Estimated by a model fitted to DFT

We ran ML-estimated HSE06 on the first-neighbour pair formed by Zn substituting for W and Cl at an interstitial site in 2H-WSe2 (P63/mmc) (remark: shallow levels aren't counted) and found that its E_C − ε(0/-1) is 1.09 eV.
We ran ML-estimated HSE06 on the As_O-As_Zr pair in monoclinic ZrO2 and found that its stabilization energy of the pair in As_O(-1) + As_Zr(-3) → As_O–As_Zr(-4) is 0.29 eV.
When one Se atom in place of a host P atom with one Al atom in place of a host In atom as its nearest neighbour in zinc-blende InP is calculated with surrogate HSE06, the charge-neutral pair binding energy is -0.05 eV.
When the nearest-neighbour configuration of Sr on the Ti sublattice and the Li_Ti substitutional defect in rutile TiO2 is calculated with ML-HSE06, the binding energy (Fermi level at mid-gap) is -0.27 eV.
We ran surrogate HSE06 on Hf on La's site next to interstitial Ni in hexagonal La2O3 and found that its binding energy of the complex formed via Hf_La(-1) + Ni_i(-2) → Hf_La–Ni_i(-3) is 0.58 eV.
We ran ML-estimated HSE06 on germanium at a gallium site next to a La_Ga substitution in ZB GaAs and found that its binding energy (positive if they attract) (Ge_Ga(+1) + La_Ga(0) → Ge_Ga–La_Ga(+1)) is 0.06 eV.
We ran ML-r2SCAN on interstitial Zr in the +4 charge state in Sc2O3 (Ia-3) (bixbyite) and found that its hopping barrier for long-range diffusion is 2.31 eV.
We ran estimated HSE06 on Sc occupying one B site as a nearest neighbour of the Mg_B substitutional defect in zinc-blende BN and found that its binding energy when E_F lies at mid-gap is -0.11 eV.
We ran surrogate HSE06 on Ge on C's site next to interstitial K in diamond and found that its binding energy of the complex formed via Ge_C(0) + K_i(+1) + 2 e⁻ → Ge_C–K_i(-1) is -0.1 eV.
We ran ML-r2SCAN on Te migration by the interstitial mechanism in YOF (R-3m) (rhombohedral, charge +6) and found that its activation energy for migration is 3.31 eV.
We ran surrogate HSE06 on a complex of a Ba_Al substitution and Fe replacing an Al atom in corundum (Al2O3) and found that its binding energy (positive if they attract) (Ba_Al(-1) + Fe_Al(-1) → Ba_Al–Fe_Al(-2)) is -0.15 eV.
When S at a site normally held by N directly beside Be at an interstitial site in wurtzite GaN is calculated with ML-predicted HSE06, the complex binding energy, S_N(+1) + Be_i(+2) → S_N–Be_i(+3) is -1.13 eV.
When a complex of F on the O site and a Ni atom at an interstitial site in sinoite (Si2N2O) is calculated with ML-predicted HSE06 (remark: shallow levels aren't counted), the +2/+1 level, VBM-referenced is 0.99 eV.
We ran ML-predicted HSE06 on vanadium at an interstitial site complexed with substitutional fluorine on the oxygen site in InGaZnO4 (IGZO) (P2/m) (ordered arrangement of the alloy atoms) and found that its binding energy (energy released on pairing) for F(O)⁺ + vanadium(i)²⁺ → (F(O)-vanadium(i))³⁺ is -0.62 eV.
We ran ML-HSE06 on B on W's site next to Ta on W's site in 2H-WS2 (remark: shallow levels aren't counted) and found that its 0/-1 ionization level above the VBM is 0.14 eV.
When interstitially diffusing Ta with charge +1 in AlN (wurtzite) is calculated with ML-estimated r2SCAN, the rate-limiting migration barrier is 1.91 eV.